{"compound": "BaYHO2", "space_group": "Imma", "method": "ML-HSE06", "refractive index": 1.96}
{"compound": "CdV2Li6Sr2B4O17", "space_group": "P1", "method": "ML-r2SCAN and HSE06", "refractive index": 1.71}
{"compound": "PaNiTlS3", "space_group": "Cmcm", "method": "ML-HSE06", "refractive index": 2.98}
{"compound": "GeW2S6", "space_group": "C2/m", "method": "ML-r2SCANh, of the electrons alone, at long wavelengths", "refractive index": 3.15}
{"compound": "WZrRb6S8", "space_group": "F-43m", "method": "ML-HSE06", "refractive index": 1.81}
{"compound": "ZnAlGeN3", "space_group": "R-3m", "method": "ML-HSE06", "refractive index": 2.27}
{"compound": "HfAg2F6", "space_group": "P-62m", "method": "ML-HSE06", "refractive index": 1.658}
{"compound": "GaIn3P4", "space_group": "P-43m", "method": "ML-B3LYP, of the electrons alone, at long wavelengths", "refractive index": 3.01}
{"compound": "Ga12O17", "space_group": "P-1", "method": "ML-HSE06", "refractive index": 1.94}
{"compound": "CsKAg6O4", "space_group": "Pm", "method": "ML-r²SCAN", "refractive index": 2.22}
{"compound": "TaAgN2", "space_group": "I-42d", "method": "ML-r2SCAN, of the electrons alone, at long wavelengths", "refractive index": 2.72}
{"compound": "Rb4SiPd6Se9", "space_group": "Fmmm", "method": "ML-r2SCAN and r2SCAN+rVV10", "refractive index": 2.61}
{"compound": "Ga2TiMgGe6N12", "space_group": "C2/m", "method": "ML-r2SCAN, of the electrons alone, at long wavelengths", "refractive index": 2.40}
{"compound": "FeSiO4", "space_group": "C2/m", "method": "ML-HSE06", "refractive index": 2.13}
{"compound": "Pd3MnO6", "space_group": "Cmmm", "method": "ML-HSE06", "refractive index": 3.21}
{"compound": "B7AsO12", "space_group": "P213", "method": "ML-r²SCAN", "refractive index": 1.528}
{"compound": "SnHf3O7", "space_group": "Pca21", "method": "ML-r²SCAN", "refractive index": 2.22}
{"compound": "SrBaSb2O6", "space_group": "R3", "method": "ML-HSE06", "refractive index": 2.23}
{"compound": "GaNaTeS", "space_group": "I212121", "method": "ML-HSE06", "refractive index": 2.27}
{"compound": "MoSb2C6N6", "space_group": "P-3", "method": "ML-HSE06", "refractive index": 2.13}
{"compound": "RbZnScSe3", "space_group": "Cmcm", "method": "ML-r2SCAN and r2SCAN+rVV10", "refractive index": 2.38}
{"compound": "ScSb3S6", "space_group": "Pmn21", "method": "ML-HSE06", "refractive index": 3.04}
{"compound": "LaHSiO3", "space_group": "P-62c", "method": "ML-r2SCAN+U and HSE06", "refractive index": 1.83}
{"compound": "TiZrCa2O6", "space_group": "I4/m", "method": "ML-HSE06", "refractive index": 2.11}